Neural-network predictions for possibly hypothetical materials

Formula & Theory & Remark & Electron barrier from the first layer into the second [eV] \\
\hline
indium phosphide/In$_{0.625}$Ga$_{0.375}$As$_{0.6875}$Sb$_{0.3125}$ interface, (110) orientation, at the in-plane lattice constant of GaAs & ML-HSE06 with spin–orbit coupling & this method failed a lab check & -0.24 \\
Si0.25Ge0.75/Si0.71875Ge0.28125 on Si0.5Ge0.5(001) & ML-HSE06 with spin–orbit coupling & this method failed a lab check & -0.36 \\